Learned estimates of DFT results for materials that may not exist

Ti4CrCu3 in P4/mmm
functional: ML-r2SCAN meta-GGA
longitudinal acoustic velocity: 5.63 km s⁻¹

CaGa2Ge2 in I4/mmm
functional: ML-r2SCAN meta-GGA
ε2 at 1.5 eV excluding the intraband (Drude) term: 18.1

I-4 ZnGa2Se4(100) on I-42m Zr3GeO8(001)
functional: ML-r²SCAN+rVV10 with HSE06 band edges
barrier height for electrons going from Zr3GeO8 to ZnGa2Se4: -0.83 eV

Ba4Ge3VO12 in I4/mmm
functional: ML-HSE06 hybrid DFT
predicted band gap including spin-orbit coupling: 2.60 eV

triclinic K2TiSi6S15 in P-1
functional: ML-r²SCAN with spin–orbit coupling
valence-band spin-splitting coefficient α: 0.0000 eV Å

trigonal niobium subcarbide in P-3m1
functional: ML-r2SCAN meta-GGA
cohesive energy: 7.34 eV atom⁻¹

monoclinic Ba2YLi5S6 in C2/m
functional: ML-r2SCAN meta-GGA
phonon free energy at 200 K: 25.2 meV atom⁻¹

MgMnCuPd in Pmm2
functional: ML-r2SCAN meta-GGA
stiffness matrix element C44: 57.8 GPa

orthorhombic thallium metavanadate in Pnma
functional: ML-r²SCAN+U
maximum phonon gap: 235 cm⁻¹

monoclinic NbBa2 in C2/m
functional: ML-r²SCAN+rVV10
smallest principal plasma frequency: 1.34 eV

orthorhombic La3AuGe3 in Imm2
functional: ML-r2SCAN meta-GGA
ΔEf with SOC: -0.92 eV atom⁻¹

monoclinic Cs3K2NaI6 in C2/m
functional: ML-r²SCAN+rVV10 shifted to the HSE06 gap
lowest photon energy with direct absorption coefficient α_dir ≥ 10 μm⁻¹: 5.51 eV

cubic Ba4Ce2Sn2Se3O9 in Fm-3m
functional: ML-r2SCAN meta-GGA
m*_DOS (electrons): 28 m_0

orthorhombic ZnTaN2 in Ama2
functional: ML-r2SCAN meta-GGA
density: 9.5 g/cm3

tetragonal La3Pd2Ag in P4/mmm
functional: ML-r2SCAN meta-GGA
solar absorptance of an opaque sample: 44.0 %

trigonal Al3Zn3Ga8Sn in P3m1
functional: ML-r2SCAN meta-GGA
N(EF): 0.328 per eV per atom

orthorhombic Cs2Li3GaO4 in Ibam
functional: ML-r2SCAN meta-GGA
valence-band density-of-states effective mass: 6.6 m_0

amorphous Hf57Ge22Pb15Zr6 oxide
functional: ML-r²SCAN+rVV10
remark: a learned potential made the glass
average cation coordination number: 5.76

orthorhombic CA2 in Pmn2_1
functional: ML-r2SCAN meta-GGA
average energy of the polar longitudinal-optic modes: 51.1 meV

orthorhombic Cs2NaScBi2Br8 in Pmn2_1
functional: ML-r²SCAN+rVV10 shifted to the HSE06 gap
n(0): 2.11

rhombohedral MnTiV4O14 in R-3
functional: ML-r²SCAN+U
lowest energy among non-FM spin configurations, referenced to FM: 0 meV per magnetic atom

ScMg2FeO6 in R3
functional: ML-r²SCAN+U
transverse elastic wave velocity vt: 4.85 km s⁻¹

tetragonal Ca3MgPt4 in P4/mmm
functional: ML-r2SCAN meta-GGA
stiffness matrix element C66: 42.4 GPa

orthorhombic Y3NiGa10 in Pmmm
functional: ML-r2SCAN meta-GGA
Young's modulus of elasticity: 144 GPa

orthorhombic LaPd5Ga2 in Immm
functional: ML-r2SCAN meta-GGA
remark: probably metallic, and in good metals electrons carry most of the heat
κph,min: 0.714 W m⁻¹ K⁻¹

tetragonal La2MgPt2 in P4/mbm
functional: ML-r2SCAN meta-GGA
ε2 at 5 eV excluding the intraband (Drude) term: 7.07

tetragonal Ba2Pd3ZnBi4 in P-4m2
functional: ML-r²SCAN+rVV10
unscreened plasma energy (minimum over polarisation directions): 2.13 eV

tetragonal CaSnSe3 in P4mm
functional: ML-r2SCAN meta-GGA
density: 4.67 g/cm3

murdochite-type Mg6MnO8
functional: ML-r²SCAN+U
phonon free energy at 298 K: 61 meV atom⁻¹

tetragonal Sc24Ti3Nb3Ag2 in I4mm
functional: ML-r2SCAN meta-GGA
Poisson's ratio σ: 0.302

orthorhombic Ta5Cr2N5 in Cmmm
functional: ML-r2SCAN meta-GGA
N(EF): 0.317 per eV per atom

orthorhombic Sc3Ga3Al2 in Cmcm
functional: ML-r2SCAN meta-GGA
imaginary permittivity ε″ at 633 nm: 18.9